Estimated by a model fitted to DFT

According to ML-predicted r2SCAN+rVV10, Ni(110) [Fm-3m] on W(100) [Im-3m] has an ideal work of separation of 4.81 J/m^2.

At the ML-predicted r2SCAN+rVV10 level, LaCuOSe(102) [P4/nmm] on UO3(110) [Pm-3m] shows an ideal work of separation of 0.92 J/m^2.

At the ML-predicted r2SCAN+rVV10 level, Mo(100) [Im-3m] on HfS2(0001) [P-3m1] (remark: this method failed a lab check: work of separation) shows an ideal work of separation of 2.15 J/m^2.

According to ML-predicted r2SCAN+rVV10, Sb(0001) [R-3m] on TaC(100) [Fm-3m] has an ideal work of separation of 0.76 J/m^2.